Machine-learning estimates, not calculations

According to estimated HSE06, the Sc_Be–La_Be center in wurtzite BeO (P6₃mc) (remark: shallow levels aren't counted) has a transition level ε(−1/0) measured from the VBM of 8.25 eV.
At the ML-estimated HSE06 level, C on O's site next to interstitial Cr in hexagonal La2O3 (P-3m1) (remark: shallow levels aren't counted) shows a transition level ε(−1/0) measured from the VBM of 3.74 eV.
According to ML-HSE06, Ga on Si's site next to Ge on C's site in 4H-SiC (P63mc) has a pair binding energy for Ga_Si× + Ge_C• → (Ga_Si–Ge_C)• (positive = bound) of 0.86 eV.
At the ML-HSE06 level, the Mg_Sn–Ag_Sn center in alpha-SnO (P4/nmm) shows a pair binding energy for Ag_Sn× + Mg_Sn× → (Ag_Sn–Mg_Sn)× (positive = bound) of 0.22 eV.
At the ML-estimated HSE06 level, the Nᵢ–La_Sr center in antiferrodistortive SrTiO₃ (remark: shallow levels aren't counted) shows a transition level ε(0/+1) measured down from the CBM of 1.29 eV.
According to surrogate HSE06, B on Hf's site next to Si on Hf's site in monoclinic HfO2 (P21/c) (remark: shallow levels aren't counted) has a transition level ε(+1/+2) measured down from the CBM of 5.19 eV.
According to ML-HSE06, the Na_Si–C_O center in low quartz (SiO₂) has a pair binding energy for EF at the CBM (positive = bound) of -3.52 eV.
According to surrogate r²SCAN, Cr migration by the interstitial mechanism in AlN (P63mc) (wurtzite, charge +1) has a migration barrier of 2.13 eV.
According to ML-estimated HSE06, the Hf_Al–Ca_Al center in θ-Al₂O₃ (C2/m) (remark: shallow levels aren't counted) has a transition level ε(+1/+2) measured from the VBM of 0.07 eV.
According to estimated HSE06, the Mnᵢ–Lu_B center in cubic BN has a pair binding energy for EF at midgap (positive = bound) of 0.77 eV.
According to estimated HSE06, B on Ti's site next to interstitial Na in anatase TiO2 (I41/amd) has a pair binding energy for B_Ti′ + Naᵢ• → (B_Ti–Naᵢ)× (positive = bound) of 0.68 eV.
According to ML-HSE06, the Cᵢ–Al_Si center in hafnon (HfSiO₄) has a pair binding energy for Al_Si′ + Cᵢ• → (Al_Si–Cᵢ)× (positive = bound) of 0.81 eV.
According to surrogate HSE06, Sr on W's site next to interstitial Cr in 2H-WS2 (P63/mmc) (remark: shallow levels aren't counted) has a transition level ε(0/+1) measured from the VBM of 0.03 eV.
According to ML-predicted HSE06, the Zr_Si–Fe_Si center in beta-Si₃N₄ (remark: shallow levels aren't counted) has a transition level ε(0/+1) measured from the VBM of 0.26 eV.
According to ML-estimated HSE06, the S_O–Cd_In center in cubic In₂O₃ (remark: shallow levels aren't counted) has a transition level ε(+3/+5) measured from the VBM of 1.11 eV.
At the ML-HSE06 level, the Liᵢ–Hf_Zr center in monoclinic ZrO₂ shows a pair binding energy for Hf_Zr× + Liᵢ′ → (Hf_Zr–Liᵢ)′ (positive = bound) of 0.07 eV.
At the estimated HSE06 level, the W_Mo–In_Mo center in molybdenite (MoS₂) (P6₃/mmc) shows a pair binding energy for EF at the VBM (positive = bound) of -0.08 eV.
According to estimated HSE06, the Cᵢ–Cu_Zr center in ordered Hf₀.₅Zr₀.₅O₂ (Pc) (atomically ordered alloy) (remark: shallow levels aren't counted) has a transition level ε(−2/+1) measured down from the CBM of 1.84 eV.
At the ML-estimated HSE06 level, the Nb_Ga–Fe_Ga center in β-Ga₂O₃ (C2/m) shows a pair binding energy for Fe_Ga× + Nb_Ga• → (Fe_Ga–Nb_Ga)• (positive = bound) of 0.25 eV.
According to ML-predicted HSE06, the Ga_C–Bi_C center in cubic diamond (C) has a pair binding energy for Bi_C′ + Ga_C′ → (Bi_C–Ga_C)′′ (positive = bound) of -1.11 eV.
At the surrogate r²SCAN level, Ta interstitial migration in ZnSe (+3 charge state) shows a migration barrier of 1.38 eV.
According to estimated HSE06, the Nᵢ–Liᵢ center in Si has a pair binding energy for EF at the CBM (positive = bound) of 1.37 eV.
According to ML-estimated HSE06, C on In's site next to Ga on P's site in zinc-blende InP (F-43m) (remark: shallow levels aren't counted) has a transition level ε(+1/+2) measured from the VBM of 0.34 eV.
According to estimated HSE06, the Siᵢ–Cd_Si center in sinoite (Si₂N₂O) (remark: shallow levels aren't counted) has a transition level ε(+1/+2) measured down from the CBM of 6.43 eV.